Estimates, from a fitted model

Columns: ML-estimated band gap [electron volts]; ML-estimated static relative permittivity
CeNdS3 (Pnma): 1.33 21
cubic Cr2HgSe3.96O0.04 (Fd-3m): 0.71 16
K3BSb6C2O16: 3.57 12
FeSe0.81S0.19 (P4/nmm): 0.81 16
La2Nb0.15Sb0.85O2: 0.71 27
Cs2Cd2Te3: 2.44 10
Rb4Br2O0.75Te0.25: 2.49 7.1
Ga4GeSe7: 2.48 12